ML estimates for real and hypothetical materials (not simulated directly).

Calculations on trigonal BiFeBr6 in P-31c (at 300 K) with ML-r²SCAN+U+rVV10 yield a percentage of lattice thermal conductivity from wave-like tunnelling of 18.3.